Estimated by a model fitted to DFT

Compound	System	Method	Remark	(0/1-) thermodynamic transition level above the valence band edge [eV]
ferroelectric orthorhombic hafnium(IV) oxide	boron-beryllium pair (BHf–BeHf)	ML-estimated hybrid DFT (HSE06)	shallow levels aren't counted	1.43